Surrogate-model predictions

α-quartz SiO2 (P3221), Ba on Si's site next to interstitial O by ML-DFT-HSE06 => binding energy Eb (EF at midgap, positive = bound) 1.68 eV
zinc-blende cadmium telluride (F-43m), silver–sodium complex (AgCd–NaCd) by ML-DFT-HSE06 => binding energy Eb (neutral defects, positive = bound) 0.17 eV
wurtzite aluminum nitride, beryllium–tellurium complex (BeAl–TeN) by ML-estimated DFT-HSE06 => binding energy Eb ((Be_{Al}-Te_{N})^{0} from Be_{Al}^{-1} + Te_{N}^{+1}, positive = bound) 1.77 eV
bixbyite In2O3 (Ia-3), Ag on In's site next to Hf on In's site by ML-estimated DFT-HSE06 => binding energy Eb (EF at the CBM, positive = bound) 0.94 eV
4H-SiC (P63mc), Bi on Si's site next to a vacancy of Si by ML-estimated DFT-HSE06 => binding energy Eb ((Bi_{Si}-V_{Si})^{-2} from Bi_{Si}^{-1} + V_{Si}^{-1}, positive = bound) 1.81 eV
wurtzite gallium nitride (P63mc), bromine–lithium complex (BrN–LiGa) by surrogate DFT-HSE06 => binding energy Eb (EF at midgap, positive = bound) 2.96 eV
sinoite (disilicon dinitride oxide), chlorine–chlorine complex (ClN–ClN) by estimated DFT-HSE06 => binding energy Eb ((Cl_{N}-Cl_{N})^{+2} from Cl_{N}^{0} + Cl_{N}^{+2}, positive = bound) 0.51 eV
zinc-blende Si0.5Ge0.5, silver–sulfur complex (AgSi–SGe), modeled as an ordered alloy by ML-DFT-HSE06 => binding energy Eb ((Ag_{Si}-S_{Ge})^{0} from Ag_{Si}^{-1} + S_{Ge}^{+1}, positive = bound) 2.14 eV
beta-silicon nitride, sodium–scandium complex (NaSi–ScSi) by ML-DFT-HSE06 => binding energy Eb ((Na_{Si}-Sc_{Si})^{-3} from Na_{Si}^{-2} + Sc_{Si}^{-1}, positive = bound) -0.66 eV
α-alumina (R-3c), germanium–indium complex (GeAl–InAl) by ML-predicted DFT-HSE06 => binding energy Eb (neutral defects, positive = bound) 0.06 eV
IGZO (InGaZnO4) (P2/m), lithium–silicon complex (LiIn–SiGa), modeled as an ordered alloy by ML-estimated DFT-HSE06 => binding energy Eb ((Li_{In}-Si_{Ga})^{0} from Li_{In}^{-1} + Si_{Ga}^{+1}, positive = bound) 0.51 eV
monoclinic hafnium oxide, arsenic–tin complex (AsO–SnHf) by ML-DFT-HSE06 => binding energy Eb (neutral defects, positive = bound) 0.63 eV
cubic diamond (carbon), chlorine–germanium complex (ClC–GeC) by ML-DFT-HSE06 => binding energy Eb ((Cl_{C}-Ge_{C})^{+3} from Cl_{C}^{+3} + Ge_{C}^{0}, positive = bound) -0.06 eV
zinc telluride (ZnTe) (F-43m), molybdenum–yttrium complex (MoZn–YZn) by ML-estimated DFT-HSE06 => binding energy Eb ((Mo_{Zn}-Y_{Zn})^{0} from Mo_{Zn}^{-1} + Y_{Zn}^{+1}, positive = bound) 0.39 eV
β-gallium oxide (C2/m), copper–lithium complex (Cu_{Ga}–Li_{i}) by estimated DFT-HSE06 => binding energy Eb ((Cu_{Ga}-Li_{i})^{+2} from Cu_{Ga}^{+1} + Li_{i}^{+1}, positive = bound) 0.03 eV
fluorite calcium fluoride, oxygen–manganese complex (O_{F}–Mn_{i}) by estimated DFT-HSE06 => binding energy Eb (neutral defects, positive = bound) 3.33 eV